ML-r²SCAN predicts that La5Cu2Zn (I4/mcm, no. 140) has a K0 of 40.7 GPa.

ML-r²SCAN predicts that ScMg4Zr2 (I4/mmm) has a predicted electronic band gap of 0.00 eV.

ML-HSE predicts that MgIn14SnO24(-111) surface (P-1, no. 2) (from the bulk band edges) has an ionisation energy of 7.63 eV.

ML-r2SCAN+rVV10 gives a Mg(10-10) contact to monolayer WSi2N4 a Wad (unrelaxed) of 0.20 J m-2.

ML-r²SCAN predicts that Li12BiTa3O16 (R3m, no. 160) has a modulus of rigidity of 60 GPa.

ML-HSE gives Ge on the Ga site in LiGaGe (F-43m, no. 216) (remark: further charges may be stable) a (+1/0) donor level above the valence band of 0.42 eV.

ML-r2SCAN+rVV10 predicts that the (10-17) surface of PdAuBi6 (R-3) has a WF of 4.13 eV.

ML-r2SCAN+rVV10 predicts that a Ti(0001) contact to monolayer HfSe2 has a Wad (unrelaxed) of 2.32 J m-2.

ML-HSEsol predicts that Mg2GaCr3S8 (R-3m) has a predicted electronic band gap of 2.53 eV.

ML-r²SCAN predicts that ScFe2Si3B3 (P6/mmm, no. 191) has a bulk resistivity at room temperature of 33.9 micro-ohm cm.

ML-HSE predicts that Gd25Mo3O48 (R-3, no. 148) has a predicted electronic band gap of 0.07 eV.

ML-r2SCAN+rVV10 gives non-crystalline In0.05P0.69S0.26 (remark: a learned potential made the glass) a mass density (ρ) of 2.79 g/cm^3.

ML-HSEsol gives beryllium sulfide (BeS) (P4_2/mnm, no. 136) a predicted electronic band gap of 4.30 eV.

ML-r2SCAN with HSE06's shift predicts that non-crystalline Sb0.32Se0.39S0.29 (remark: a learned potential made the glass; this method failed a lab check) has a predicted Tauc-plot optical bandgap of 1.36 eV.

ML-HSE gives F on the S site in LaCuS2 (P2_1/c, no. 14) (remark: further charges may be stable) a (+1/0) donor level above the valence band of 2.15 eV.

ML-HSE06, on the structure from r2SCAN+rVV10 gives BiAgTe2 (P3m1, no. 156) an electronic contribution to the relative permittivity at the HSE06 level of 18.0.